MgInGaF6 (C2, no. 5) by ML-DFT-HSE06 -> estimated bandgap energy 4.9 eV
CoMnNpO6 (P-31c, no. 163) by ML-DFT-HSE06 -> estimated bandgap energy 2.6 eV
LiGaAgGe2BO8 (I-4) by ML-GW (G0W0 from r2SCAN) -> estimated bandgap energy 4.8 eV
ordered ZnTe0.25Se0.75 (R3m, no. 160) by ML-DFT-HSE06 -> estimated bandgap energy 1.4 eV